Estimates, from a fitted model

OK so ordered Cd₀.₅Mg₀.₅Co₂ has an ML-estimated Debye temperature θ_D of 372 K.

OK so LaNi₆ has an ML-estimated work function of 3.67 electron-volts.

OK so Mo₃Os₀.₇₂Fe₀.₂₈ has an ML-estimated Debye temperature θ_D of 305 K.

OK so HfZr₂ has an ML-estimated elastic stiffness constant C44 of 34 gigapascals.